Wherever a method is named below, the value is a machine-learned estimate of what it would give, not a calculation or measurement. Some random noise has been added.

Our ML-HSE06 estimate of the binding energy (positive if they attract) (between neutral defects) for a vacancy–Nb defect pair (V$_{Ga}$–Nb$_{i}$) in zinc blende GaAs is about 4.1 eV.
The Eb (neutral pair from neutral constituents, positive if bound) that ML-HSE06 assigns to the Ru_Ge-W_i associate in quartz-type germanium dioxide is about 6.0 eV.
Evaluating the complex binding energy (positive if bound) for neutral pair from neutral constituents for a pair made of an antimony substitutional on oxygen and zinc in an interstitial position in beta-gallium oxide with ML-HSE06 gives 0.7 eV.
The binding energy of the complex (positive = bound) for neutral defects for the complex formed by an O atom occupying a Se lattice site and an interstitial O atom in 2H-WSe2, according to ML-HSE06, is -0.6 eV.
This section concerns a pair made of Zn-site Li and an interstitial Pd atom in ZnO (zinc monoxide), whose complex binding energy (> 0 is attractive) for neutral defects in ML-HSE06 is 3.1 eV.
